Surrogate-model predictions

We ran estimated HSE06 on the C_O-Na_i complex in monoclinic HfO2 (remark: shallow levels aren't counted) and found that its 0/-1 level relative to the VBM is 2.76 eV.